Estimated by a model fitted to DFT

1. monoclinic HfO2, strontium atom occupying a hafnium site beside substitutional beryllium on the hafnium sublattice: surrogate HSE06 binding energy of the neutral pair 2.13 eV